Estimated by a model fitted to DFT

Compound	Method	Remark	Work per unit area to separate the interface into two free surfaces [J/m²]
orthorhombic MoP2(111)/cubic Si(111) stack	ML-predicted r²SCAN+rVV10	this method failed a lab check: work of separation	2.28
cubic Nb3Al2C(110)/rhombohedral B(11-20) stack	ML-predicted r²SCAN+rVV10	this method failed a lab check: work of separation	3.86
P6/mmm LaZn5(11-21) on R-3m RbErO2(0001)	ML-predicted r²SCAN+rVV10	this method failed a lab check: work of separation	0.35
Fm-3m Au(111) on I4/mmm Ba2ZrO4(110)	ML-predicted r²SCAN+rVV10	this method failed a lab check: work of separation	0.86